| Compound | Space group | Theory | Surface energy [J/m²] |
|---|---|---|---|
| (110)-oriented ZnS surface | Fm-3m | ML-DFT-r2SCAN | 0.36 |